Estimated by a model fitted to DFT

According to estimated r2SCAN+rVV10, R32 Ni3Se2(01-12) on Fd-3m LaRh2(100) has an ideal work of separation of 2.63 J/m^2.

According to estimated r2SCAN+rVV10, P4/nmm LaOF(100) on R-3m CuCrO2(1-102) has an ideal work of separation of 1.04 J/m^2.